This document contains no calculations or measurements, only machine-learned estimates of what each named method would give. Some random noise has been added.

According to ML-predicted HSE06, the neutral-state binding energy for the nearest-neighbour pair of Sb on the Ge sublattice and interstitial C in SiGe, ordered as zinc blende (the real alloy is random) equals about 0.83 eV.
Within ML-predicted r2SCAN, the bulk-to-interface segregation energy for one Te atom in place of a host Ge atom at the HfSi2 (C49)/Ge(001) interface (remark: an idealized interface) comes to about -3.2 eV.
When a complex of one vacancy and two S on adjoining lattice sites in germanium is treated with ML-predicted HSE06, the total complex binding energy (summed formation energies of the neutral constituents minus that of the neutral cluster) is 4.2 eV.
ML-predicted HSE06 association energy (energy released on pairing, with all species neutral) for cubic BN containing the Sb-on-N substitution and a single P atom replacing B as nearest neighbours: -0.75 eV.
If you need the neutral binding energy (referenced to the two isolated neutral defects, positive if pairing is favoured) for the Ga_Zn substitutional defect and the Zn interstitial in adjacent positions in the wurtzite ZnO lattice, ML-predicted HSE06 gives -0.3 eV.
Result for Cu(111) deposited over H at 12.3 atoms per nm² on ZrO2-ended cubic perovskite-type BaZrO3(001) (remark: not checked against measurements), ML-predicted r2SCAN level, relaxed separation work (lower of the values for leaving the impurity on the film or on the substrate): 0.4 J/m2.
Going by ML-predicted r2SCAN+rVV10, the work of separation for Cd(0001) bonded to V-ended aluminium diboride-type VB2(0001) with O at a dose of 7.4e14 cm^-2 in between (remark: this method has passed no lab check, and failed one on pairs that react) should be 1.14 J/m2.
The ML-predicted r2SCAN number for the relaxed separation work (lower of the values for leaving the impurity on the film or on the substrate) of the TiN(001)/monazite-type LaPO4(010) interface after the addition of B at an areal density of 7.0 nm^-2 (remark: not checked against measurements) is about 0.7 J/m².
Using ML-predicted HSE06, we find that the pair binding energy for an extra Sc atom between lattice sites with substitutional As on the O site as its nearest neighbour in ZrSiO4 (remark: all defects neutral) is 4.7 eV.
Modelling P on the O sublattice immediately neighbouring the Cr_i defect in rutile SnO2 with ML-predicted HSE06, one finds that the binding energy (cost of moving the two defects far apart, all species neutral) is 2.81 eV.
For C occupying one Ge site sitting between the Zr film and the Ge(111) surface (remark: an idealized interface), the energy of segregation (dopant at the optimal interface site minus dopant in the semiconductor) at the ML-predicted r2SCAN level of theory is about -1.52 eV.
Note that the ML-predicted HSE06 binding energy (cost of moving the two defects far apart, all species neutral) for the nearest-neighbour configuration of a substitutional Ti atom and the Ru_i defect in Si is 1.5 eV.
